Estimates, from a fitted model

Table. ML-estimated highest phonon frequency [cm-1].
As0.71Mg2O7P1.29, 1200
TbGa3(BO3)4 (R32, #155), 1300
Pt4Si23, 460
CrH4Br2O2, 2800
F3Fe2O2, 730
Na3NdCl6 (P-31c, #163), 260
As2BeGe, 560
InKI4O12, 800